Within ML-DFT-r2SCAN, Ir and Si on each other's sites in IrSi [Pm-3m] (charge: 0) is found to have an antisite pair formation energy (nearby sites) of 1.84 eV.

Within ML-DFT-r2SCAN, Bi and N on each other's sites in Ni3BiN [No. 63] (charge: 0) is found to have an antisite pair formation energy (nearby sites) of 4.38 eV.

Ga and Si on each other's sites in BaGa2Si2 [No. 164] (charge: 0) was studied in ML-DFT-r2SCAN, where its antisite pair formation energy (nearby sites) equals 0.44 eV.

Within ML-r²SCAN+rVV10, Bi and Se on each other's sites in Bi4Se3 [No. 166] (charge: 0) is found to have an antisite pair formation energy (nearby sites) of 0.01 eV.

Mn and Rh on each other's sites in MnRhP [P-62m] (charge: 0) was studied in ML-DFT-r2SCAN, where its antisite pair formation energy (nearby sites) equals 0.71 eV.

Co and Cu on each other's sites in Co8CuS8 [Fm-3m] (charge: 0) was studied in ML-DFT-r2SCAN, where its antisite pair formation energy (nearby sites) equals 0.94 eV.

La and Ga on each other's sites in LaGa6Al [No. 123] (charge: 0) was studied in ML-DFT-r2SCAN, where its antisite pair formation energy (nearby sites) equals 2.70 eV.

Al and Si on each other's sites in Sr3Si2Al6O16 [P-1] (charge: 0) was studied in ML-DFT-r2SCAN, where its antisite pair formation energy (nearby sites) equals 1.12 eV.

Ag and Ga on each other's sites in ScAg2Ga [Fm-3m] (charge: 0) was studied in ML-DFT-r2SCAN, where its antisite pair formation energy (nearby sites) equals 0.46 eV.

Er and Pm on each other's sites in Tl3Pm2ErO6 [C2/m] (charge: 0) was studied in ML-r²SCAN+rVV10, where its antisite pair formation energy (nearby sites) equals -0.08 eV.

Within ML-r²SCAN+U+rVV10, V and Ca on each other's sites in CaMg2VO4 [No. 166] (charge: 0) is found to have an antisite pair formation energy (nearby sites) of 1.24 eV.

Within ML-DFT-r2SCAN, Ru and Ni on each other's sites in RuNi3 [No. 221] (charge: 0) is found to have an antisite pair formation energy (nearby sites) of 0.15 eV.